{"compound": "ZrTiWO₇", "space_group": "P2₁/c", "system": "Zr-on-Ti antisite (Zr_{Ti})", "method": "ML-DD-RSH-CAM", "remark": "further charges may be stable", "ε(+1/0) − Ev [eV]": 1.37}
{"compound": "Y₃Ru₂Pt", "space_group": "P4/mmm", "method": "ML-r²SCAN", "Drude plasma energy ħΩ_p [eV]": 5.16}